ML-r2SCAN+rVV10 with HSE06 band edges predicts that a film of RbSmSe$_{2}$ (10$\bar{1}$4) on CsAu (110) (remark: 4f levels left out) has a VBM of RbSmSe$_{2}$ relative to CsAu of -0.86 eV.
ML-r2SCAN+rVV10 with HSE06 band edges predicts that a film of Ba$_{2}$TiO$_{4}$ (10$\bar{1}$) on KBr (110) has a VBM of Ba$_{2}$TiO$_{4}$ relative to KBr of 0.22 eV.
ML-r2SCAN+rVV10 with HSE06 band edges predicts that P21/c La2Si2O7(011) on I-4 ZnIn2Te4(100), fit 2 has a VBM of La$_{2}$Si$_{2}$O$_{7}$ relative to ZnIn$_{2}$Te$_{4}$ of -0.54 eV.
ML-r2SCAN+rVV10 with HSE06 band edges predicts that a film of monoclinic HfZrO$_{4}$ (001) [ferroelectric hafnia (100)] on CaZnF$_{4}$ (001) has a VBM of HfZrO$_{4}$ relative to CaZnF$_{4}$ of 1.99 eV.